# Surrogate-model predictions

Crystal  Theory  ΦBn [eV]
Pt(111)/Si2N2O(110)  ML-r2SCAN+rVV10 with HSE06 band edges  4.70
Zn(0001)/LiYF4(112)  ML-r2SCAN+rVV10 with HSE06 band edges  3.82
Na(110)/Zr-terminated SrZrO3(101)  ML-r2SCAN+rVV10 with HSE06 band edges  0.54
AgMg(110)/K-terminated KMgF3(001)  ML-r2SCAN+rVV10 with HSE06 band edges  3.48